Surrogate-model predictions

| Crystal | Case | Method | Diffusion barrier [eV] |
|---|---|---|---|
| SiC | vacancy-assisted S on C sites (with V_C) carrying total charge 0, 4H | ML-predicted r2SCAN | 3.83 |